A fitted model's guesses for real and hypothetical materials (not simulated directly)

With ML-r²SCAN, we obtain for Mg2Ag5Ga5 [C2/m] a plasma frequency of 6.24 eV. Calculations on Cu8Zn [P3] with ML-r²SCAN yield a plasma frequency of 8.25 eV. With ML-r²SCAN, we obtain for NdTmGe5Rh3 [P1] a plasma frequency of 3.35 eV. Calculations on Y6Ge2InTe3 [C2/m] with ML-r2SCAN+rVV10 yield a plasma frequency of 2.23 eV. With ML-r2SCAN, from the Fermi surface, we obtain for SrIn5C [P4/mmm] a mean plasma frequency of 5.09 eV. Calculations on Sr6V6Si3O7 [P3] with ML-r2SCAN, from the Fermi surface yield a mean plasma frequency of 1.43 eV. With ML-r2SCAN+rVV10, we obtain for Ag5AsSe [Cmmm] a plasma frequency of 2.54 eV. Calculations on NiPt3O6 [P3] with ML-r²SCAN yield a plasma frequency of 1.63 eV. With ML-r²SCAN, we obtain for Sr3Ga2Al4 [C2/m] a plasma frequency of 2.87 eV. With ML-r²SCAN, we obtain for NbNi4Au [F-43m] a plasma frequency of 2.76 eV. Calculations on Sr2Zn4Pt3Au3 [P-1] with ML-r²SCAN yield a plasma frequency of 4.23 eV. Calculations on La2GaAl7 [P4mm] with ML-r²SCAN yield a plasma frequency of 4.36 eV.